According to ML-r2SCAN+rVV10 shifted to the HSE06 gap, NpHIAt [R3m, rhombohedral] has an α at 589 nm (direct transitions only) of 0 per μm. According to ML-r²SCAN, CaSn5 [P6/mmm, hexagonal] has a volume-normalized absorption cross section of a small nanosphere in water (700–1350 nm) of 2.0 μm²/μm³.